ML-r2SCAN+rVV10 gives Ag2CdGeTe3S(010) surface in Cm, No. 8 a surface energy of 0.46 J/m2. ML-r2SCAN meta-GGA gives SrPt(001) surface in Pnma, No. 62 a surface energy of 0.77 J/m2. ML-r2SCAN meta-GGA predicts that omega-RhCu2Al7(112) surface has a surface energy of 1.40 J/m2. ML-r2SCAN meta-GGA predicts that the (211) surface of CdAl2SnP4 in I-4 has a surface energy of 0.96 J/m2. ML-r2SCAN meta-GGA predicts that GeY8Nb3O21(20-1) surface in C2, No. 5 has a surface energy of 1.07 J/m2. ML-r2SCAN+rVV10 gives Cs8SrCaSi3Br24(100) surface in P-1, No. 2 a surface energy of 0.20 J/m2. ML-r2SCAN meta-GGA gives Y2NiSiO6(510) surface in Cmc2_1, No. 36 a surface energy of 1.24 J/m2. ML-r2SCAN meta-GGA gives YMg4Nb3(112) surface in P4/mmm, No. 123 a surface energy of 1.26 J/m2. ML-r2SCAN+rVV10 predicts that Sr2Al2O5(110) surface in Ima2, No. 46 has a surface energy of 1.45 J/m2. ML-r2SCAN meta-GGA gives In2Cr3O12(110) surface in P2_13, No. 198 a surface energy of 0.58 J/m2. ML-r2SCAN meta-GGA gives Hf2MnRh(110) surface in P4/mmm, No. 123 a surface energy of 2.24 J/m2. ML-r2SCAN meta-GGA gives CoNiHf2(102) surface in P4/mmm, No. 123 a surface energy of 2.00 J/m2.